Estimated by a model fitted to DFT

| Compound | Space group | System | Functional | Result |
|---|---|---|---|---|
| SiC | F-43m | Au migration by the vacancy mechanism, 3C, on C's site, paired with a vacancy of C, charge +1 | estimated DFT (r2SCAN) | migration barrier 4.74 eV |
| HfO2 | Pca21 | In on Hf's site next to a vacancy of Hf | ML-estimated hybrid DFT (HSE06) | association energy (> 0 is attractive) for In_Hf⁻ + V_Hf⁴⁻ ⇌ (In_Hf–V_Hf)⁵⁻ -0.46 eV |